Calculated results with some random noise added

Q: What does approximate HSE06 give for the Mg_Si-C_i pair in 4H-SiC (remark: Mg_Si–C_i can rearrange into a lower defect)?
A: The binding energy (positive if they attract) (Mg_Si(-2) + C_i(+1) → Mg_Si–C_i(-1)) is 1.87 eV.

Task: estimate the approximate HSE06 result for a complex of the Sr_Hf substitutional defect and substitutional Ta on the Hf site at nearest-neighbour separation in monoclinic HfO2.
Answer: binding energy (positive if they attract) (Sr_Hf(-2) + Ta_Hf(+1) → Sr_Hf–Ta_Hf(-1)) 1 eV

Q: What does approximate HSE06 give for the Ga_Zr-Nb_Zr complex in monoclinic ZrO2 [P21/c]?
A: The binding energy (attraction positive) for Ga_Zr(0) + Nb_Zr(+1) → Ga_Zr–Nb_Zr(+1) is -0.18 eV.

Q: What does approximate HSE06 give for a single Pt atom replacing Si as a nearest neighbour of one Li atom in an interstitial position in silicon?
A: The pair binding energy (Pt_Si(-1) + Li_i(+1) + e⁻ → Pt_Si–Li_i(-1)) is 0.75 eV.

Task: estimate the approximate HSE06 result for one N atom in place of a host O atom immediately neighbouring the Zn-on-Ga substitution in InGaZnO4 [P2/m] (an ordered alloy) (remark: the host may rearrange around N_O–Zn_Ga(+4); N_O–Zn_Ga(+4) may not be converged; N_O(+5) may not be converged).
Answer: binding energy evaluated at the valence band's top 1.48 eV

Task: estimate the approximate HSE06 result for a complex of Mn occupying one Ga site and F substituting for N at nearest-neighbour separation in wurtzite GaN.
Answer: binding energy (positive if they attract) (F_N(+2) + Mn_Ga(-1) → F_N–Mn_Ga(+1)) 1.64 eV

Task: estimate the approximate HSE06 result for F at a site normally held by O as a nearest neighbour of Zr occupying one Al site in alpha-Al2O3.
Answer: pair binding energy at total charge 0 0.77 eV

Q: What does approximate HSE06 give for Y on Hf's site next to interstitial H in Hf0.5Zr0.5O2 in hafnia's polar orthorhombic form, with Hf and Zr in alternate (001) planes?
A: The complex binding energy for total charge 0 is 0.29 eV.